## R-3m RbTbS2(10-14) on P-4m2 AlInAs2(100) [zincblende (110)]
ML-r2SCAN+rVV10 with HSE06 band edges results
remark: 4f levels left out
valence offset (film less substrate): -1.39 eV

## cubic ZnS(100) grown on cubic Ge(100)
ML-r2SCAN+rVV10 with HSE06 band edges results
valence offset (film less substrate): -1.99 eV